Estimates, from a fitted model

# ML-estimated bandgap [eV]; ML-estimated Young's modulus E [gigapascals]; ML-estimated average volume per atom [Å³]; ML-estimated bulk modulus [GPa]
Na0.7K0.3AsSe2 = 1.9 26 27.2 18.6
CsPrHg0.94Cd0.06Se3 = 2.4 38 32.1 27.2
Tb0.5Ho1.5O2CN2 = 4.4 100 13.78 130
P63mc Cs0.4Na0.6GeAs = 0.9 47 26.9 33.7
SiSO = 5.6 50 19.60 24.1
SrLa2ZnO5 = 4.7 150 14.60 117
Fe1.7Ba0.3SiO4 = 2.7 130 11.75 126
In5Sc4S13 = 2.0 64 22.5 54
BaZnSiS4 = 4.3 53 24.4 39.0
K0.8Na0.2VO2 = 1.4 120 13.25 94
ErBiMo2O9 = 2.8 90 14.33 79
Ba3Ta2O8 = 5.2 79 17.21 74
B5Se6 = 2.5 42 19.57 23.7
CdBiSe3 = 0.9 46 26.9 42.2
Ce0.97Gd0.03O2 = 3.2 220 13.29 207
RbBaCO3F = 6.2 49 17.73 43.7
Rb3Nb2AsS11 = 2.0 27 26.1 18.5
Ag1.72Zn1.044Mg0.116Ge0.99Se4 = 1.7 48 24.3 50
Nb2Sr3O8 = 5.1 100 15.30 84
Br0.4Cl0.6Na3O4W = 4.9 46 17.13 37.4
Be2Si0.92Ge0.08O4 = 8.1 260 8.87 199
Cs2LiIrGe6N6 = 2.5 110 17.50 76
Ag2SnGe2H2O8 = 3.0 70 12.04 83
C2221 Cs2AgSb = 1.3 16 41.0 13.8